ML-HSE gives Fe on As's site in BaSr2As2 (P-3m1) (remark: further charges may be stable) a (+/0) charge transition level above the VBM of 0.69 eV.

ML-r²SCAN with HSE06 band edges predicts that interstitial N in N (Pnnm) (remark: further charges may be stable) has a (+/0) charge transition level above the VBM of 2.73 eV.

ML-r²SCAN+rVV10 with HSE06 band edges gives the sulfur vacancy in SmSbS3 (P21/c) (remark: further charges may be stable; 4f levels left out) a (+/0) charge transition level above the VBM of 0.88 eV.

ML-HSE gives a ruthenium-on-vanadium substitution in VMgAgO4 (Pnma) (remark: further charges may be stable) a (+/0) charge transition level above the VBM of 1.49 eV.

ML-HSE predicts that a thallium-on-copper substitution in CdCu2GeTe3S (Cm) (remark: further charges may be stable) has a (+/0) charge transition level above the VBM of 0.68 eV.

ML-HSE gives F on Se's site in RbAgSe3 (C2/c) (remark: further charges may be stable) a (+/0) charge transition level above the VBM of 0.27 eV.

ML-HSE predicts that a phosphorus self-interstitial in ScInP2 (I-42d) (remark: further charges may be stable) has a (+/0) charge transition level above the VBM of 0.96 eV.

ML-DD-RSH-CAM gives an indium-on-germanium substitution in K2GeS2O8 (R-3m) (remark: further charges may be stable) a (+/0) charge transition level above the VBM of 2.93 eV.

ML-r²SCAN+rVV10 with HSE06 band edges gives C on S's site in P2S7 (P21/c) (remark: further charges may be stable) a (+/0) charge transition level above the VBM of 0.81 eV.

ML-HSE gives Na vacancy in NaHg2O2Cl (P6222) (remark: further charges may be stable) a (+/0) charge transition level above the VBM of 0.37 eV.

ML-HSE gives a lanthanum-on-strontium substitution in cubic antiperovskite BiSr3N (remark: further charges may be stable) a (+/0) charge transition level above the VBM of 0.92 eV.

ML-r²SCAN with HSE06 band edges gives a nitrogen-on-oxygen substitution in TiSe2O6 (P21/c) (remark: further charges may be stable) a (+/0) charge transition level above the VBM of 1.41 eV.